# Surrogate-model predictions for known or invented materials (not simulated directly)

crystal & symmetry & functional & static electronic birefringence \\
\hline
NaSc3Ag2S6 & P4/nmm & ML-r2SCAN shifted to the HSE06 gap & 0.073 \\
In2MoO6 & P42/mnm & ML-r2SCAN shifted to the HSE06 gap & 0.095 \\
potassium sodium beryllium chloride (KNaBeCl$_4$) & P2$_1$/m & ML-r2SCAN+rVV10 shifted to the HSE06 gap & 0.0087 \\
gallium vanadium oxide (GaVO$_4$) & P2$_1$/c & ML-r2SCAN shifted to the HSE06 gap & 0.072 \\
rubidium potassium sodium chloride (Rb$_2$K$_3$NaCl$_6$) & C2/m & ML-r2SCAN+rVV10 shifted to the HSE06 gap & 0.0015 \\
Zn$_2$Ca$_3$O$_4$At$_2$ & I4/mmm & ML-r2SCAN+rVV10 shifted to the HSE06 gap & 0.045 \\
OsKH$_2$F$_8$ & P$\bar{1}$ & ML-r2SCAN+rVV10 shifted to the HSE06 gap & 0.055 \\
Mg$_4$ON$_2$ & R3m & ML-r2SCAN shifted to the HSE06 gap & 0.045 \\
ordered Ca$_{0.25}$Ba$_{0.75}$O & Cmmm & ML-r2SCAN shifted to the HSE06 gap & 0.0065 \\
barium zirconium nitride (Ba$_4$ZrN$_4$) & P$\bar{1}$ & ML-r2SCAN shifted to the HSE06 gap & 0.079 \\
Rb3In3US8 & #166 & ML-r2SCAN+rVV10 shifted to the HSE06 gap & 0.172 \\
CaBa$_2$C$_6$O$_6$N$_6$ & R$\bar{3}$ & ML-r2SCAN shifted to the HSE06 gap & 0.28 \\
La$_2$SiNbN$_5$ & Cmc2$_1$ & ML-r2SCAN shifted to the HSE06 gap & 0.168 \\
holmium strontium phosphide (HoSr$_3$P$_3$) & Pnma & ML-r2SCAN shifted to the HSE06 gap & 0.062 \\
lithium calcium phosphide (LiCaP) & P$\bar{4}$m2 & ML-r2SCAN shifted to the HSE06 gap & 0.0219 \\
thulium molybdenum oxide (Tm$_2$Mo$_2$O$_7$) & I4$_1$/a & ML-r2SCAN+U shifted to the HSE06 gap & 0.0172 \\
Ca$_2$Sr$_{18}$Sb$_6$O$_{11}$ & C2 & ML-r2SCAN+rVV10 shifted to the HSE06 gap & 0.068 \\
KTlSe$_2$H$_2$ & I4/m & ML-r2SCAN shifted to the HSE06 gap & 0.065 \\
Sr12V7BiMoO34 & P-4 & ML-r2SCAN shifted to the HSE06 gap & 0.0125 \\
thallium gold chloride (TlAu$_3$Cl$_{12}$) & P1 & ML-r2SCAN shifted to the HSE06 gap & 0.235 \\
Ge$_{18}$H$_9$N$_5$ & P$\bar{1}$ & ML-r2SCAN+rVV10 shifted to the HSE06 gap & 0.238 \\
calcium indium chloride (CaIn$_2$Cl$_{12}$) & Cm & ML-r2SCAN+rVV10 shifted to the HSE06 gap & 0.173 \\
rubidium sodium indium hydride (Rb$_6$Na$_2$In$_3$H$_{17}$) & P3$_2$21 & ML-r2SCAN shifted to the HSE06 gap & 0.0071 \\
lithium nickel oxide (Li$_3$Ni$_4$O$_8$) & C2/m & ML-r2SCAN+U shifted to the HSE06 gap & 0.40 \\